Machine-learning estimates, not calculations

ML-predicted r2SCAN+rVV10 gives Li(110) on V-ended V3Si(001) (A15 structure) (remark: this method has passed no lab check, and failed one on pairs that react) an interfacial work of separation of 2 J/m².
ML-predicted r2SCAN+rVV10 gives the WC(10-10) (P-6m2)/Pt$_2$Si$_3$(0001) (P6$_3$/mmc) interface an interfacial work of separation of 3.3 J/m².